Estimated by a model fitted to DFT

{"compound": "β-Si₃N₄", "system": "complex formed by a N-site vacancy and Si-site Hf (VN–HfSi)", "method": "surrogate hybrid DFT (HSE06)", "E_bind (Hf_Si⁰ + V_N⁰ → (Hf_Si-V_N)⁰, > 0 is attractive) [eV]": 1.78}